Surrogate-model predictions

## cassiterite (SnO2), complex of an oxygen vacancy defect and sulfur on the oxygen site (Vac_O–S_O)
ML-HSE06 results
binding energy (positive if bound) for neutral defects: 0.32 eV